Estimated by a model fitted to DFT

Crystal & Space group & Case & Functional & Remark & Result \\
\hline
Si2N2O & Cmc21 & nearest-neighbor pair of a Be_i interstitial and Al in place of one Si atom & surrogate HSE06 & shallow levels aren't counted & charge transition level (+1/-1) below the conduction band minimum 1.83 eV \\
monoclinic HfO2 & - & nearest-neighbour configuration of Mo substituting for Hf and the Na-on-Hf substitution & ML-HSE06 & shallow levels aren't counted & -1/-2 thermodynamic level below the CBM 2.32 eV \\
α-Al2O3 & R-3c & Zr at an Al site next to a Ni atom at an interstitial site & surrogate HSE06 & shallow levels aren't counted & +3/+2 thermodynamic level below the CBM 5.88 eV \\
rutile SnO2 & - & 1NN complex of Mg substituting for Sn with Si substituting for Sn & estimated HSE06 & shallow levels aren't counted & energy of the +2/+1 transition below the conduction band bottom 2.76 eV \\